# Estimates from a network trained on simulations for known or invented materials (not simulated directly)

[ML-r2SCAN meta-GGA] Cs4Ho2Cr2SeO14 (space group Fddd): electron effective mass m* = 9 m0
[ML-r2SCAN meta-GGA] SrPuO3 (space group C2/c), (130) surface: hydrogen adsorption energy calculated with the r²SCAN functional = -0.6 eV
[ML-r2SCAN+rVV10] InTe (111) [Fm-3m] on top of MgF2 (110) [Fm-3m], fit 3 (remark: this method failed a lab check): work of interfacial separation = 0.3 J/m²
[ML-HSE06, on the structure from r2SCAN+rVV10] K2O4Pd3 (space group P1): HSE06 electronic dielectric constant = 5.0
[ML-r2SCAN meta-GGA] KO2Tl (space group R-3m), for T = 300 K: isotope-pure lattice thermal conductivity (LTC) = 5 W/(m·K)
[ML-r2SCAN+rVV10 with HSE06 band edges] Cu (111)/polar orthorhombic hafnia-type ZrO2 (100) stack: electron injection barrier = 1.4 eV
[ML-DD-r2SCANH with spin-orbit coupling] C9H6FeO8 (space group P-1): predicted energy band gap = 3.8 eV
[ML-r2SCAN meta-GGA] Be2Ni (space group I4/mmm): shear modulus μ = 98 GPa
[ML-r2SCAN meta-GGA] MgRh6Zr (space group R-3): plasma energy ħω_p = 4.2 eV
[ML-HSE06 hybrid DFT] CaZnSnN2 (space group P21/c): predicted energy band gap = 1.8 eV
[ML-r2SCAN meta-GGA] a-SiPWOx (Si:P:W = 76:14:10) (remark: a learned potential made the glass): dielectric constant κ (static) = 4.4
[ML-r2SCAN+U] F19Mn6O11V6 (space group Pm): E_form = -2.8 eV atom⁻¹